Machine-learning estimates for materials that may not exist (not first-principles results)

1. (100) Cu1 F1 Mg1 Te1 surface (P4/nmm), from the bulk band edges: ML-HSE06 hybrid DFT ionization potential (IP) 4.48 eV